We used a machine-learned model to estimate what the named method would give for every value below; these are not calculations or measurements. Some random noise has been added.

If ML-predicted r2SCAN is used for the NiGe/SiGe(110) heterointerface hosting P on the Si sublattice (remark: an idealized interface), the resulting dopant segregation energy is -1.34 eV.
The value we adopt for the ML-predicted HSE06 pairwise binding energy of the nearest-neighbour pair of Al on the Sc sublattice and Bi occupying one O site in Sc2O3 (Ia-3) (remark: all defects neutral) is 0.4 eV.
Density functional theory with ML-predicted r2SCAN puts the segregation energy (dopant energy at the best interface site minus that inside the semiconductor) for an extra Au atom between lattice sites at the boundary between SiGe(001) and a film of amorphous Si0.6Ca0.4O1.16N0.29 (remark: an idealized interface; a learned potential made the glass) at -0.95 eV.
The entry for the Pt_Ge substitutional defect with substitutional Pd on the Si site as its nearest neighbour in SiGe, ordered as zinc blende (the real alloy is random) records the ML-predicted HSE06 complex binding energy (sum of the two neutral formation energies minus that of the neutral pair) as about 0.41 eV.
Checked the ML-predicted r2SCAN best-site segregation energy (interface minus semiconductor interior) for an interface between Mg (hcp) and Si(111) containing Zr at an interstitial site (remark: an idealized interface) and got -0.93 eV.
Note on the nearest-neighbour pair of Ru at a site normally held by B and Ru occupying one B site in cubic BN: complex binding energy (sum of the two neutral formation energies minus that of the neutral pair) with ML-predicted HSE06 is 0.4 eV.
